compound & symmetry & method & mean imaginary part of the interband dielectric function from 800 to 2500 nm \\
\hline
Ca3Zr3ScInC4 & R-3m & ML-DFT (r2SCAN) & 20.2 \\
Ti2AgZn3Ge4 & P-4m2 & ML-DFT (r2SCAN) & 38.1 \\
WNiCu2 & I4/mmm & ML-DFT (r2SCAN) & 37.5 \\
Ba5Cu2Ga & I4/mcm & ML-DFT (r2SCAN) & 33.0 \\
Hf2Pt3PdGe4 & P-4m2 & ML-DFT (r2SCAN) & 30.2 \\
Y6P2NS3 & C2/m & ML-DFT (r2SCAN) & 13.8 \\
Ti2Ni2In3 & R-3m & ML-DFT (r2SCAN) & 32.5 \\
ScPtMn3 & Pm-3m & ML-DFT (r2SCAN) & 32.8 \\
Zr3Ni2Sn3Se14 & C2/m & ML-DFT (r2SCAN) & 6.8 \\
Cd2Ru & Cmcm & ML-DFT (r2SCAN) & 27.8 \\
Al8Sn & I4/mmm & ML-DFT (r2SCAN) & 71.1 \\
Y3Mg2Ir2 & P21/c & ML-DFT (r2SCAN) & 39.0 \\
Ba2B2Si & C2/m & ML-DFT (r2SCAN) & 13.6 \\
Pd2Cu9Zn & P4/mmm & ML-DFT (r2SCAN) & 31.1 \\
Ti2CuGe & P2_1/m & ML-DFT (r2SCAN) & 30.6 \\
LaCu2In5 & Immm & ML-DFT (r2SCAN) & 52.1 \\
La3NiIr3 & C2/m & ML-DFT (r2SCAN) & 37.2 \\
Mg9SbPd4Pt2 & I4/mmm & ML-DFT (r2SCAN) & 44.8 \\
SCuSe4 & P2/c & ML-DFT (r2SCAN) & 9.2 \\
Sc4TiAl & Cmmm & ML-DFT (r2SCAN) & 36.0 \\
EuIrSb2 & P4/nmm & ML-DFT (r2SCAN) & 39.8 \\
Sc3Pd2Al & P4/mmm & ML-DFT (r2SCAN) & 27.2 \\
Ba2SbCo6Cu & C2/m & ML-DFT (r2SCAN) & 28.8 \\
Y3V3S8 & I-43d & ML-DFT (r2SCAN) & 4.3 \\